Estimates, from a fitted model

ML-estimated C33 [gigapascals]:
Na3NbCrO7 is 105
Si0.96Fe0.04 [#141] is 186
Ta0.2Ti0.8OsAs is 336
SrMg(SiO3)2 is 247
TaRuO4 is 440
GaO is 162
CsGe6 [P6/mmm] is 77
Sr2NiS3 is 113
TmSi2Ru2 [#139] is 246
Sm0.8La0.2 is 62
GeC is 405
Li2GdIrF9 is 85
Sr(HO)2 is 35.5
FeN0.9O0.1 [P63mc] is 304
Mg0.0322Ca0.0028Zr0.035Al0.93N is 333
NdCB2Rh2 is 300
MoC [#187] is 872
NaFe2PO8 is 72
Ba2CaV2O8 is 177
VAl2 is 242
H2Ni is 221
TiSn2S6 is 42.7
F2 is 11.0
LuNi2Hf2N is 265
CoAu0.95Br0.05O2 [R-3m] is 494
Mg0.044Hf0.0264Ti0.0176Al0.912N is 328
Co3Bi is 206
SiO1.6S0.4 is 78
Al8W3C9 is 438
Ni5Si3 is 330
apatite-type Ba5P3O12F is 136
AgYF4 [#88] is 122